Machine-learning estimates, not calculations

ML-predicted HSE06 gives Ag on Si's site next to interstitial K in 3C-SiC [F-43m] (remark: shallow levels aren't counted) a position of the +1/0 level above the VBM of 0.34 eV.